Estimates, from a fitted model

# ML-estimated band gap [eV]; ML-estimated atomic volume Ω [Å³]
Cu$_{0.42}$Cd$_{0.5}$Bi$_{1.5}$Se$_3$: 0.66 26.6
BaZrS$_{1.4}$Se$_{1.6}$: 1.46 26.4
SiS$_{0.5}$Te$_{1.5}$ (No. 136): 1.68 31.4
Ge0.21Sn0.79S: 1.27 23.8
HoNb0.2V0.8O4: 3.68 13.20
Cs$_{0.95}$K$_{0.05}$IO$_3$: 4.13 20.3
Yb$_2$TiZnO$_6$: 3.46 11.33
LiPS2: 2.25 18.93
In$_{0.7}$Ga$_{0.3}$AgTe$_2$: 1.06 31.8
Sn$_{0.12}$TePb$_{0.88}$: 0.19 33.0
CsCd4Ga5Te9.6Se2.4: 1.77 31.6
Ga0.44In0.56As0.173Sb0.827: 0.35 30.3
Cu$_{0.68}$Ga$_{0.64}$Ge$_{0.35}$S$_{1.84}$Se$_{0.16}$: 2.15 19.76
CaCeTlS$_3$: 2.13 26.7
SrLi$_2$Sb$_2$O$_7$: 3.95 11.65
BaMgSnSe4: 2.14 30.6
RbSn$_2$BO$_3$F$_2$: 3.61 18.14
Hg$_4$Ru$_2$C$_{21}$Cl$_{21}$: 2.78 21.6
PbICl (lead chloroiodide): 3.15 31.2
Ca0.4Cd3.6P2I3 (Pbca): 2.15 29.2
Cs$_2$SnTe$_3$: 1.44 46.4
K$_4$P$_2$BaS$_8$: 3.75 27.0
Eu0.99Ba0.01Cu2SnSe4 (Ama2): 1.57 24.6
BAs$_{0.03}$N$_{0.97}$: 5.24 7.67